Surrogate-model predictions for real and hypothetical materials (not first-principles results):

amorphous Zn76Sn15In9 oxide
functional: ML-r²SCAN+rVV10
remark: a learned potential made the glass
density: 5.98 g/cm³

amorphous As31Ge25Sb8S36
functional: ML-r²SCAN+rVV10
remark: a learned potential made the glass
density: 4.05 g/cm³

a-AlLaOxNy (Al:La = 71:29, O:N = 57:43)
functional: ML-r²SCAN+rVV10
remark: a learned potential made the glass
density: 4.36 g/cm³

a-Hf0.78Pb0.17Y0.05O1.805
functional: ML-r²SCAN+rVV10
remark: a learned potential made the glass
density: 9.05 g/cm³

a-Ta0.52Si0.24Zr0.24O2.26
functional: ML-r²SCAN+rVV10
remark: a learned potential made the glass
density: 5.86 g/cm³

a-S58Se39Te3
functional: ML-r²SCAN+rVV10
remark: a learned potential made the glass
density: 3.02 g/cm³

a-Te0.67Ta0.27Ti0.06O2.135
functional: ML-r²SCAN+rVV10
remark: a learned potential made the glass
density: 6.02 g/cm³

a-SiAlLaOxNy (Si:Al:La = 66:22:12, O:N = 86:14)
functional: ML-r²SCAN+rVV10
remark: a learned potential made the glass
density: 3.14 g/cm³

a-Sr0.61Zr0.2Al0.15Sc0.04O1.295
functional: ML-r²SCAN+rVV10
remark: a learned potential made the glass
density: 4.42 g/cm³

a-W0.59Nb0.29B0.12O2.675
functional: ML-r²SCAN+rVV10
remark: a learned potential made the glass
density: 4.62 g/cm³

a-Al0.38Te0.34Zn0.28O1.53
functional: ML-r²SCAN+rVV10
remark: a learned potential made the glass
density: 4.73 g/cm³

a-Zn0.65Sn0.19Ga0.16O1.27
functional: ML-r²SCAN+rVV10
remark: a learned potential made the glass
density: 5.82 g/cm³

a-La0.47Y0.2Mg0.18Ti0.15O1.485
functional: ML-r²SCAN+rVV10
remark: a learned potential made the glass
density: 5.38 g/cm³

a-SiAlZrOxNy (Si:Al:Zr = 45:31:24, O:N = 58:42)
functional: ML-r²SCAN+rVV10
remark: a learned potential made the glass
density: 3.64 g/cm³

amorphous Bi83Nb10Si7 oxide
functional: ML-r²SCAN+rVV10
remark: a learned potential made the glass
density: 7.79 g/cm³

a-Co21Ni17Si62
functional: ML-r²SCAN
remark: a learned potential made the glass
density: 5.46 g/cm³

a-Ti0.55Ga0.25Sr0.2O1.675
functional: ML-r²SCAN+rVV10
remark: a learned potential made the glass
density: 4.27 g/cm³

a-HfZrMgOxNy (Hf:Zr:Mg = 80:11:9, O:N = 74:26)
functional: ML-r²SCAN+rVV10
remark: a learned potential made the glass
density: 8.96 g/cm³

amorphous Ni59Ta24Al17 oxide
functional: ML-r²SCAN+rVV10
remark: a learned potential made the glass
density: 6.25 g/cm³

amorphous Co68B14Si18
functional: ML-r²SCAN
remark: a learned potential made the glass
density: 7.66 g/cm³

a-Mg0.41Si0.27Lu0.23P0.09O1.52
functional: ML-r²SCAN+rVV10
remark: a learned potential made the glass
density: 4.52 g/cm³

a-La0.73B0.27O1.5
functional: ML-r²SCAN+rVV10
remark: a learned potential made the glass
density: 5.67 g/cm³

a-Hf0.61Si0.36Al0.03O1.985
functional: ML-r²SCAN+rVV10
remark: a learned potential made the glass
density: 6.56 g/cm³

a-Cr72O21Si7
functional: ML-r²SCAN
remark: a learned potential made the glass
density: 5.64 g/cm³